These calculated values have been blurred a little, so none is exact

We ran approximate DFT (r2SCAN) on sodium hopping between interstitial positions in O2 Ti1 (I4₁/amd) (anatase, singly positive) and found that its migration barrier (in all three dimensions) is 0.44 eV.